Surrogate-model predictions

## Pm-3m YbPd(110) on P63/mmc Nb2GaC(0001)
ML-predicted r2SCAN+rVV10 results
work of separation: 3.14 J/m²

## Hf5Si3(0001) deposited on RbHoO2(10-14)
ML-predicted r2SCAN+rVV10 results
remark: this method failed a lab check: work of separation
work of separation: 1.71 J/m²

## ScNi2(110) deposited on AgYTe2(100)
ML-predicted r2SCAN+rVV10 results
remark: this method failed a lab check: work of separation
work of separation: 2.01 J/m²

## ZrTe5(010) deposited on Ag2BaSnS4(010)
ML-predicted r2SCAN+rVV10 results
remark: this method failed a lab check: work of separation
work of separation: 0.25 J/m²

## PbS(110) deposited on Rb2Se(110)
ML-predicted r2SCAN+rVV10 results
work of separation: 0.72 J/m²

## ScSb(100) deposited on CsAu(110)
ML-predicted r2SCAN+rVV10 results
remark: this method failed a lab check: work of separation
work of separation: 0.63 J/m²

## Ni2In3(10-10) deposited on zinc-blende BN(111)B
ML-predicted r2SCAN+rVV10 results
remark: this method failed a lab check: work of separation
work of separation: 3.07 J/m²

## Pm-3m Sc3InN(100) on P212121 Ag2SiO3(001)
ML-predicted r2SCAN+rVV10 results
remark: this method failed a lab check: work of separation
work of separation: 2.98 J/m²

## TaB2(10-11) deposited on Ti2InN(10-10)
ML-predicted r2SCAN+rVV10 results
work of separation: 1.72 J/m²

## Pm-3m HoTl(110) on I41/amd TiO2(112)
ML-predicted r2SCAN+rVV10 results
remark: this method failed a lab check: work of separation
work of separation: 1.85 J/m²

## Au(111) deposited on hexagonal Co(10-11)
ML-predicted r2SCAN+rVV10 results
work of separation: 3.05 J/m²

## body-centered cubic W(110) deposited on CrB4(100)
ML-predicted r2SCAN+rVV10 results
work of separation: 5.86 J/m²